Learned estimates of DFT results for possibly hypothetical materials

| crystal | symmetry | method | mean linear thermal expansion at 300 K [ppm/K] |
|---|---|---|---|
| Y2PuP4Pd4Rh3 | Cm | ML-r2SCAN | 11.3 |
| Cr4Pd | I4/m | ML-r2SCAN | 12.4 |